README: all listed values are machine-learned estimates of what the stated method would give and should not be cited as calculations or measurements. Some random noise has been added.

Note on a nearest-neighbor Ca(B)–Cᵢ pair in cubic BAs: E_bind (energy released on pairing) for neutral defects with estimated HSE06 is 1.8 eV.
The short answer is that the estimated HSE06 pairing energy (energy cost of separating the pair) for neutral defects for the (v_Sb + C_Ga) complex in GaSb is 0.7 eV.
Turning to Cl on O's site next to interstitial Pd in Si2N2O (Cmc21), the estimated HSE06 binding energy (positive if they attract) (between neutral defects) amounts to 0.48 eV.
Estimated HSE06 | C on O's site next to interstitial Sc in α-quartz SiO2 (P3221) | Eb (positive means attraction) for neutral pair from neutral constituents | 6.0 eV
In this work, the binding energy (neutral pair from neutral constituents, energy cost of separating the pair) for N_{C}-P_{C} in zincblende silicon carbide at the estimated HSE06 level is 1.9 eV.
Using estimated HSE06, we find that the pair binding energy for neutral pair from neutral constituents (isolated defects minus complex) for Mn_i–Pt_Ca in cubic calcium difluoride is 3.22 eV.
The entry for a defect pair of a vacant Al site and a Cd-on-Al substitution in wurtzite aluminum nitride records the estimated HSE06 binding energy (positive if they attract) (between neutral defects) as 0.74 eV.
[estimated HSE06] The binding energy (positive if they attract) (between neutral defects) for the Ba-Zn pair (Ba(In)–Znᵢ) in indium gallium zinc oxide (P2/m, no. 10, atomically ordered alloy) is 2.5 eV.
At the estimated HSE06 level, the Eb (positive means attraction) for neutral pair from neutral constituents for the complex formed by a native O interstitial and vanadium in an interstitial position in hexagonal La2O3 (P-3m1, No. 164) is about 4.2 eV.
